# Surrogate-model predictions for materials that may not exist

Calculations on the P4₂/mnm ZnF₂ (100)/I4₁/a BaMoO₄ (101) interface with ML-r2SCAN+rVV10 (remark: this method failed a lab check) yield an ideal work of separation (W_sep) of 0.48 J/m^2.

Calculations on NaGaPo₂ [I4/mcm, tetragonal] with ML-r2SCAN+rVV10 yield an ωp of 1.02 eV.

Calculations on Cs₄Rb₄V₄S₇O₇ [P2₁2₁2₁, orthorhombic] with ML-r2SCAN+U yield a bulk modulus B of 17.4 GPa.

Calculations on the P6₃/mmc Ti (0001)/C2/m As₂Te₃ (100) interface with ML-r2SCAN+rVV10 (remark: this method failed a lab check) yield an ideal work of separation (W_sep) of 2.96 J/m^2.